Neural-network predictions for possibly hypothetical materials.

Compound, Space group, Case, Method, Remark, Formation energy with the Fermi level at midgap [eV]
Al2Ag2Se3S, C2, "silver-site vacancy, in the growth limit that most favours this defect", ML-r2SCAN with HSE06 band edges, further charges may be stable, 0.0